compound	functional	remark	Φ$_{Bp}$ [eV]
Pt (100)/Y$_2$SiO$_5$ (20$\bar{1}$), fit 3	ML-r2SCAN+rVV10 with HSE06 band edges	this method failed a lab check	3.12